Neural-network predictions for possibly hypothetical materials.

[ML-r2SCAN+rVV10] monolayer SnSe2 on Sb(01-12): rigid work of separation = 0.38 J/m^2
[ML-r2SCAN+rVV10 with HSE06 band edges] hexagonal TaS2(0001) on orthorhombic Bi2SiO5(100) (remark: this method failed a lab check): Ec − EF at the interface = 1.72 eV
[an ML model of a dielectric-dependent hybrid + SOC] La0.5Bi0.5Al0.75Sc0.25O3/NaSbO3 heterojunction on a (001) LaSc0.25In0.75O3 substrate (remark: this method failed a lab check): Ev(first layer) - Ev(second layer) = 0.62 eV
[ML-r2SCAN meta-GGA] Gd6Pb2O(001) surface in P2_1/c: WF = 3.04 eV
[ML-r2SCAN and r2SCAN+rVV10] CsLiCl2 in P4/nmm: optical dielectric constant = 2.60
[ML-HSE06 hybrid DFT] Bi2Sn2O7 in Fd-3m: optical dielectric constant = 5.10
[ML-r2SCAN+rVV10] rhombohedral IrF3(01-12)/cubic GaAs(110) interface (remark: this method failed a lab check): W_sep = 1.66 J/m^2
[ML-r2SCAN+rVV10 with HSE06 band edges] hexagonal NbB2(10-11) on monoclinic HfSe3(001) (remark: this method failed a lab check): Ec − EF at the interface = 0.14 eV
[an ML model of a dielectric-dependent hybrid + SOC] YScO3/NaNb0.75Sb0.25O3 on KTa0.75Sb0.25O3(001) (remark: this method failed a lab check): Ec(second layer) - Ec(first layer) = -3.21 eV
[ML-r2SCAN with HSE06 band edges] Ca3Ge2O7 in Cmc21, Cr on Ge's site (remark: further charges may be stable): transition level ε(1-/0) measured from the VBM = 2.62 eV
[ML-HSE06 hybrid DFT] GeNbF7 in P2_1/m: optical dielectric constant = 2.68
[ML-r2SCAN+rVV10] Y3Hf3RuLa2 in P-62m: bulk modulus = 59 GPa
[ML-r2SCAN meta-GGA] Tb4Y2S3F12 in P4/nmm (remark: without LO-TO splitting): highest optical phonon frequency at Γ = 512 cm^-1
[ML-r2SCAN+rVV10] Ba3Au4Bi4 in Immm, neutral V_{Ba}, Ba-rich: energy of formation = 3.54 eV
[ML-r2SCAN+rVV10] BaCu2Mn2(11-2) surface in P2_1/m: surface energy σ = 0.95 J/m^2
[ML-HSE06 + SOC] HgxZn1−xTe (x = 0.4375)/CdTe heterojunction on a (110) Zn0.5Mg0.5Te substrate (remark: this method failed a lab check): Ec(second layer) - Ec(first layer) = 0.39 eV